Surrogate-model predictions

the Cu (100)/TiNiSn (110) interface was studied in surrogate r2SCAN+rVV10 (remark: this method failed a lab check: work of separation), where its work of separation per unit area equals 3.05 J/m2.
Within surrogate r2SCAN+rVV10, the PdHg (110)/Sm2O2S (0001) interface (remark: this method failed a lab check: work of separation) is found to have a work of separation per unit area of 0.73 J/m2.
the CaZn2P2 (10-11)/K2HgO2 (001) interface was studied in surrogate r2SCAN+rVV10, where its work of separation per unit area equals 0.55 J/m2.
Within surrogate r2SCAN+rVV10, the PbS (110)/NaI (100) interface is found to have a work of separation per unit area of 0.27 J/m2.
Within surrogate r2SCAN+rVV10, P63/mcm Y5Ge3(10-10) on I4/mmm In(110) is found to have a work of separation per unit area of 2.08 J/m2.
the LaOF (100)/SrTiO3 (100) interface was studied in surrogate r2SCAN+rVV10, where its work of separation per unit area equals 2 J/m2.
Within surrogate r2SCAN+rVV10, the CuPd (110)/ZnF2 (110) (rutile structure) interface (remark: this method failed a lab check: a work of adhesion's change between two substrates) is found to have an interface separation energy of 0.75 J/m2.
the TiAl (101)/Y3Ge5 (011) interface was studied in surrogate r2SCAN+rVV10, where its work of separation per unit area equals 2.52 J/m2.
the Pd (111)/C (110) (diamond structure) interface was studied in surrogate r2SCAN+rVV10 (remark: this method failed its lab check), where its interface separation energy equals 4.06 J/m2.
Within surrogate r2SCAN+rVV10, the CuZn (110)/Si3N4 (0001) (α-silicon nitride structure) interface (remark: this method failed its lab check) is found to have an interface separation energy of 1.43 J/m2.
Within surrogate r2SCAN+rVV10, the TbMg (100)/SrPd2 (100) interface is found to have a work of separation per unit area of 2.98 J/m2.
the ZrGe2 (010)/PrPt2 (100) interface was studied in surrogate r2SCAN+rVV10, where its work of separation per unit area equals 3.42 J/m2.
the LiC (011)/tetragonal ZrO2 (001) interface was studied in surrogate r2SCAN+rVV10, where its work of separation per unit area equals 0.81 J/m2.
the NbO (100)/VTc (110) interface was studied in surrogate r2SCAN+rVV10, where its work of separation per unit area equals 4.71 J/m2.
Within surrogate r2SCAN+rVV10, the TaB2 (10-11)/TbAs (100) interface is found to have a work of separation per unit area of 1.55 J/m2.
Within surrogate r2SCAN+rVV10, the Sn (101)/TaAs2 (20-1) interface is found to have a work of separation per unit area of 1.42 J/m2.
Within surrogate r2SCAN+rVV10, the Lu (10-10)/HfB2 (0001) interface is found to have a work of separation per unit area of 5.55 J/m2.
the Nb5Si3 (101)/TmTl (110) interface was studied in surrogate r2SCAN+rVV10, where its work of separation per unit area equals 2.71 J/m2.
the Ir (110)/ZrTe2 (0001) interface was studied in surrogate r2SCAN+rVV10, where its work of separation per unit area equals 1.86 J/m2.
Within surrogate r2SCAN+rVV10, the Zn (0001)/ZnGeAs2 (110) interface (remark: this method failed a lab check: work of separation) is found to have a work of separation per unit area of 0.88 J/m2.
C2/c ZnSiO3(110) on Pnma Sr3GeO(010) was studied in surrogate r2SCAN+rVV10, where its work of separation per unit area equals 1.16 J/m2.
Within surrogate r2SCAN+rVV10, Fm-3m NbC(100) on Fm-3m Ar(110) (remark: this method failed a lab check: work of separation) is found to have a work of separation per unit area of 0.23 J/m2.
Within surrogate r2SCAN+rVV10, C2/m TaSb2(20-1) on Cmcm YSi(111) is found to have a work of separation per unit area of 1.57 J/m2.
the TiSi2 (111) [Fddd]/CrSBr (001) interface was studied in surrogate r2SCAN+rVV10 (remark: this method failed a lab check: work of separation), where its work of separation per unit area equals 0.27 J/m2.